Estimates from a network trained on simulations for materials that may not exist

When Rh5Pt4Sn [P4/mmm, No. 123] is calculated with ML-r2SCAN, the plasma frequency is 5.5 eV.

When Hf6InB6N3 [P-6m2, No. 187] is calculated with ML-r2SCAN, the plasma frequency is 3.3 eV.

We ran ML-r2SCAN+rVV10 on AlSn2Bi [R3m, No. 160] and found that its plasma frequency is 5.8 eV.

We ran ML-r2SCAN on Sr2MgZn3Au4 [P-4m2, No. 115] and found that its plasma frequency is 5.0 eV.